Machine-learning estimates, not calculations

| compound | symmetry | system | functional | remark | charge-state transition level (+/0) referenced to the VBM [eV] |
|---|---|---|---|---|---|
| orthorhombic HfO2 | Pca2_1 | complex of sodium in an interstitial position and nickel in an interstitial position | ML-HSE | shallow levels aren't counted | 5.1 |